Estimates, from a fitted model

# ML-estimated refractive index n; ML-estimated static dielectric constant; ML-estimated bulk modulus B [GPa]
Sm3Tm2Al5O15 = 1.97 17 195
Sr3Ti2B6O16 = 1.85 13 94
PrAgS2 = 2.79 19 65
Rb2TeO4 = 1.61 7.1 32.9
NaBaFe2F7 = 1.48 10 62
Ba2SO5 = 1.70 10 59